material=Ce₃Cl₂₀Rb₉Zn, property=ML-estimated refractive index n, value=1.53
material=PrGe₂Ru₃, property=ML-estimated electrical resistivity, value=43.0 μΩ cm
material=In₂PdCl₈ (indium palladium chloride), property=ML-estimated smallest direct gap, value=2.73 electron-volts
material=Fe₀.₉₅Mn₀.₀₅Si₂ (iron manganese silicide), property=ML-estimated indentation hardness, value=11.2 GPa
material=WSe₁.₄₂S₀.₅₈, property=ML-estimated band gap, value=1.52 eV
material=CsNiBr₀.₉Cl₂.₁, property=ML-estimated C13, value=9 GPa
material=the Al-Zn compound Al₀.₉Zn₀.₁ (#225), property=ML-estimated Debye temperature, value=490 kelvin
material=Na₀.₁₈Au₀.₁₂TaSe₂ (sodium gold tantalum selenide) (#194), property=ML-estimated Debye temperature, value=130 kelvin